{"formula": "sodium magnesium sulfide (Na₂MgS₂)", "sg": "Ibam", "xc": "ML-r2SCAN+rVV10", "mass density [g/cc]": 2.08}
{"formula": "Y-Zn-Ag-Pb compound Y₂₂Zn₁₀Ag₂Pb", "sg": "F222", "xc": "ML-r2SCAN", "density of states at the Fermi energy including spin-orbit interaction [per eV per atom]": 0.73}
{"formula": "Ti18Sb5As3N7", "sg": "P4mm", "xc": "ML-r2SCAN", "sound velocity v_T (shear mode) [km/s]": 3.08}
{"formula": "Ti4InSi", "sg": "C2/m", "xc": "ML-r2SCAN", "sound velocity v_T (shear mode) [km/s]": 3.55}